A machine-learned model estimated all of the following values to approximate the stated functional; they are not calculations or measurements. Some random noise has been added.

Estimated r2SCAN | N on the Ge sublattice where NbGe2 meets Ge(110) (remark: an idealized interface) | segregation energy | about -2.04 eV
Property: neutral-pair binding energy (positive when the pair is more stable than its separate neutral parts); system: silicon containing an interstitial Pt atom and a substitutional B atom as nearest neighbours; estimated HSE06 value: about 1.12 eV.
Within the estimated r2SCAN approximation, the dopant segregation energy for the Ti3Pt5/Si(111) interface with Ta at an interstitial site (remark: an idealized interface) takes the value -2.40 eV.
Method: estimated HSE06; property: pair binding energy (energy of the isolated neutral defects minus that of the neutral pair); structure: H at an interstitial site paired with substitutional Re on the Ge site at nearest-neighbour distance in SiGe; value: 2.1 eV.
What does estimated r2SCAN+rVV10 give for the work of adhesion (energy per area to part the interface into relaxed surfaces, leaving the impurity where the energy is lower) of Os(0001) on B-ended NbB2(0001) (aluminium diboride structure) with C at 8.6 atoms per nm² where the two meet (remark: this method has passed no lab check, and failed one on pairs that react)? about 3.1 J/m².
Turning to the N interstitial trapped by a single B4V defect in Ge (Fd-3m), the estimated HSE06 interstitial binding energy (relative to the existing neutral cluster and a distant neutral interstitial, positive if bound) amounts to about 4.1 eV.
Note that the estimated HSE06 defect-pair binding energy (all species neutral, positive for attraction) for one Hf atom in place of a host Zn atom in the first coordination shell of one S atom in place of a host Te atom in zinc-blende ZnTe is 0.9 eV.
